Rough figures, taken from calculations and perturbed at random.

[approximate r2SCAN+rVV10 with HSE06 band edges] The ΔEv (GaTe relative to SnSe₂) for the SnSe₂/GaTe vdW heterojunction (remark: this method failed a lab check: barrier for holes) is about 1.40 eV.
Result for a complex of an As-site vacancy and a Ga-site vacancy in CuAu-type As₂GaIn (an ordered alloy), approximate HSE06 level, (0/−2) level relative to the valence band maximum: about 1.09 eV.
For MgSe0.0625Te0.9375/Hg0.1875Cd0.8125Te on CdSe0.1875Te0.8125(110), the approximate HSE06 + spin-orbit coupling ΔEv (MgSe₀.₀₆₂₅Te₀.₉₃₇₅ relative to Hg₀.₁₈₇₅Cd₀.₈₁₂₅Te) is -0.8 eV.
The ΔEc (MoSeS relative to Bi₂Se₃) that approximate r2SCAN+rVV10 with HSE06 band edges assigns to the MoSeS/Bi₂Se₃ vdW heterojunction is about 0.73 eV.
In the approximate r2SCAN description of a complex of B on the C site and a C-site vacancy in 3C-CSi, the pairing energy ((B_C-V_C)′ formed from B_C′ + V_C×, positive if bound) is about 0.33 eV.
Approximate HSE06 predicts the ΔEc (GaAs relative to Ge) for the interface of GaAs on Ge(001) to be about -0.3 eV.
Density functional theory with approximate r2SCAN puts the energy to transfer the dopant from the AlN interior to the interface for the AlN/GaN(0001) heterojunction with an interfacial Cu interstitial (2.85×10¹⁴ per cm²) at -0.6 eV.
The ΔG_seg (bulk → GB) for Rh alloyed with F (T = 550 K), according to approximate r2SCAN, is -1.5 eV.
